These calculated values have been blurred a little, so none is exact

Formula  Symmetry  System  Theory  Remark  Result
monoclinic HfO2  -  zirconium-magnesium pair (Zr(Hf)–Mg(Hf))  approximate HSE  -  binding energy Eb for Mg(Hf)[0] + Zr(Hf)[0] -> (Mg(Hf)–Zr(Hf))[0] (energy released on pairing) -0.28 eV
Si  -  carbon-arsenic pair (C(Si)–As(Si))  approximate HSE  -  binding energy Eb for Fermi level at the valence band maximum (energy released on pairing) -0.41 eV
wurtzite AlN  P63mc  Si on Al's site next to Y on Al's site  approximate HSE  -  binding energy Eb for Si(Al)[+] + Y(Al)[0] -> (Si(Al)–Y(Al))[+] (energy released on pairing) 0.62 eV
monoclinic ZrO2  P2_1/c, monoclinic  lanthanum-calcium pair (La(Zr)–Ca(Zr))  approximate HSE  the host may rearrange around Ca_Zr–La_Zr(+2); the host may rearrange around Ca_Zr–La_Zr(0)  transition level ε(2+/0) measured from the VBM 0.47 eV